Properties predicted by machine learning for real and hypothetical materials (not first-principles results):

Ca6 O8 Ti1 (space group Fm-3m), N-on-O substitution by ML-DFT-HSE06 (remark: further charges may be stable) -> transition level below conduction band (0/-1) 3.0 eV
Cu2MgSiTe4 (space group I-42m), Fe on Mg's site by ML-DFT-HSE06 (remark: further charges may be stable) -> transition level below conduction band (0/-1) 0.2 eV
Cd1 Na2 S1 Te1 (space group Ima2), Fe-on-Cd substitution by ML-r2SCAN with HSE06 band edges (remark: further charges may be stable) -> transition level below conduction band (0/-1) 0.1 eV
Pb4ZrTi3O12 (space group I4mm), N on O's site by ML-DFT-HSE06 (remark: further charges may be stable) -> transition level below conduction band (0/-1) 2.6 eV